Predictions of a model fitted to DFT for real and hypothetical materials (not first-principles results).

Crystal; Symmetry; Functional; Remark; Predicted band gap [eV]
cubic perovskite SrCuO3; -; ML-HSE06; -; 0.00
LiBiO2; P4/nmm; ML-HSE06; -; 1.46
MgBe2Se3; Cc; ML-HSE06; -; 3.64
Tm3Nb6V9Fe2O45; C2/c; ML-HSE06; 4f levels left out; 3.63
Sn3Bi5Te2S5; Immm; ML-HSE06; -; 0.00
Al6ZnCd3Ge3As14; P3_221; ML-HSE06; -; 1.19
Ra8PdC7S24; R-3m; ML-HSE06; -; 1.42
InNa2Br5; Immm; ML-HSE06; -; 3.04
Th4AgB3; Pm-3m; ML-HSE06; -; 0.00
Hf3TiSe2N4; Pbca; ML-HSE06; -; 1.28
C14H26CdCr2O14Fe2; P-1; ML-HSE06; -; 3.82
lead bismuth oxyiodide; Cmcm; ML-HSE06; -; 2.76
Pb4As2S6ICl; Pmn2_1; ML-HSE06; -; 2.52
BiB7O12; P1; ML-HSE06; -; 6.14
sodium disilicate; Aem2; an ML model of an optimally tuned hybrid; -; 8.69
NaTlFe2Br8; C2/m; ML-HSE06; -; 2.84
C12H10Br2O6; P21/c; ML-HSE06; -; 3.65
Cu2HgSnSe2S2; P-1; ML-HSE06; -; 0.56
Ba2SnTe4; Pbam; ML-HSE06; -; 0.00
Cs2HgSiS4; Pmn21; ML-DD-RSH-CAM with spin-orbit coupling; -; 4.09
Y4Hf6Ga2N5; C2/m; ML-HSE06; -; 0.00
Sc10Zn3In2Sn2Sb3; C2/m; ML-HSE06; -; 0.00
Hf2VTe6; C2/m; ML-HSE06; -; 0.00
Na4Tl7InC8O24; C2/m; ML-HSE06; -; 4.19
Ba2YGaS5; Cmc2_1; ML-HSE06; -; 2.66
molybdenum tetrasulfide; Cccm; ML-HSE06 with spin-orbit coupling; -; 0.85
Al9Au5; R32; ML-HSE06; -; 0.00
K2Al2Se3S; C2; ML-HSE06; -; 3.91
Na2PbUO6; P-1; ML-HSE06; -; 3.05
ScInN2; Pmma; ML-HSE06; -; 1.75
Zr6Al5C9; P6_3/mmc; ML-HSE06; -; 0.00
CdIn2Br8; C2/m; ML-HSE06; -; 3.29